Surrogate-model predictions

When cubic TaC (100) on top of tetragonal Ti₂N (210) is calculated with estimated r²SCAN+rVV10, the W_sep is 3.35 J m-2.
When cubic LaSn₃ (100) on top of hexagonal Nb₃Se₄ (101̄0) is calculated with estimated r²SCAN+rVV10, the W_sep is 1.41 J m-2.
When Fd-3m C(111) on R-3m NiCl2(0001) is calculated with estimated r²SCAN+rVV10, the W_sep is 0.46 J m-2.
We ran estimated r²SCAN+rVV10 on hexagonal BaAgP (101̄0) on top of orthorhombic Te₂SO₇ (010) and found that its W_sep is 0.76 J m-2.
We ran estimated r²SCAN+rVV10 on P-3m1 Co2AlSi2(0001) on Pnma HfSi(001) and found that its W_sep is 3.61 J m-2.
When Pm-3m SrTiO3(110) on R-3m Sr3V2O8(01-12) is calculated with estimated r²SCAN+rVV10, the W_sep is 1.3 J m-2.
We ran estimated r²SCAN+rVV10 on monoclinic Nb₂Se (001) on top of orthorhombic P (010) (remark: this method failed a lab check: work of separation) and found that its W_sep is 0.81 J m-2.
When rhombohedral SrCN₂ (011̄2) on top of trigonal Ac₂O₃ (0001) is calculated with estimated r²SCAN+rVV10, the W_sep is 0.97 J m-2.
We ran estimated r²SCAN+rVV10 on tetragonal CuGaSe₂ (110) on top of cubic Rb₂Se (110) and found that its W_sep is 0.7 J m-2.
When Ga (010) on top of polar orthorhombic hafnia-type HfO₂ (100) is calculated with estimated r²SCAN+rVV10 (remark: this method failed a lab check: a work of adhesion's change between two substrates), the W_sep is 0.92 J m-2.
When Pm-3m LiTl(111) on Pnnm OsP2(010) is calculated with estimated r²SCAN+rVV10 (remark: this method failed a lab check: work of separation), the W_sep is 1.79 J m-2.
We ran estimated r²SCAN+rVV10 on fcc Ni (100) on top of fcc Ag (111) and found that its W_sep is 3.14 J m-2.
We ran estimated r²SCAN+rVV10 on L21 Co₂MnAl (100) on top of orthorhombic AlInN₂ (100) [wurtzite (11-20)] (remark: this method failed a lab check: work of separation) and found that its W_sep is 2.97 J m-2.
When NiAl (110) on top of PtSi (210) is calculated with estimated r²SCAN+rVV10 (remark: this method has passed no lab check, and failed one on pairs that react), the W_sep is 2.5 J m-2.
We ran estimated r²SCAN+rVV10 on tetragonal CuAl₂ (110) on top of TiSi₂ (001) [Fddd] and found that its W_sep is 3.02 J m-2.
We ran estimated r²SCAN+rVV10 on trigonal ThCu₂P₂ (101̄1) on top of orthorhombic AlInN₂ (100) [wurtzite (11-20)] and found that its W_sep is 1.62 J m-2.